Surrogate-model predictions

[ML-predicted r2SCAN+rVV10] Pd (110)/Pd₇Se₂ (001) interface: work of separation = 2.95 J/m²
[ML-predicted r2SCAN+rVV10] HfB₁₂ (110)/Mn₅Ge₃ (101̄0) interface: work of separation = 3.66 J/m²
[ML-predicted r2SCAN+rVV10] P63/mmc Hf(10-10) on P42/mnm CrO2(110): work of separation = 4.97 J/m²
[ML-predicted r2SCAN+rVV10] I4/mcm Hf2Ge(101) on Pnnm CaCl2(100) (remark: this method failed a lab check: work of separation): work of separation = 0.65 J/m²